Estimates, from a fitted model

# ML-estimated thermal conductivity [W/(m K)]; ML-estimated formation enthalpy [eV/atom]; ML-estimated melting temperature [kelvin]; ML-estimated modulus of compression [GPa]; ML-estimated coefficient of linear thermal expansion [10⁻⁶/K]
Gd2FeP12: 3.29, -0.60, 1307, 78, 9.7
In0.54Sn0.46Te: 0.63, -0.34, 851, 31.2, 20.7
CsRu2As2: 8.0, -0.47, 1493, 45.2, 17.8
Zn4SiS6: 2.48, -1.0, 1502, 60, 8.6
MnAsS3: 2.80, -0.53, 928, 32.0, 14.0
Cd0.75Mn0.25Cr2Se4: 2.54, -0.72, 1430, 78, 7.9
BePdP2 (No. 122): 16.4, -0.42, 1280, 127, 8.4
AgFeOSe (No. 129): 2.73, -0.68, 1098, 54, 10.7